Estimated by a model fitted to DFT

- baddeleyite-type HfO2, substitutional O on the Hf site immediately neighbouring a single Sn atom replacing Hf: ML-predicted HSE06 (remark: shallow levels aren't counted) -2/-3 level below the conduction band minimum 1.39 eV
- monoclinic ZrO2 (P21/c), Zn on Zr's site next to interstitial N: ML-HSE06 (remark: shallow levels aren't counted) CBM-referenced depth of ε(+4/+3) 5.11 eV
- α-Al2O3, substitutional Hf on the Al sublattice beside Ca substituting for Al: ML-predicted HSE06 (remark: shallow levels aren't counted) charge transition level (-1/-2) below the conduction band minimum 0.36 eV
- CaF2 (Fm-3m), nearest-neighbor pair of a vacant Ca site and substitutional Ni on the Ca sublattice: ML-predicted HSE06 (remark: shallow levels aren't counted) transition level below conduction band (0/-1) 7.64 eV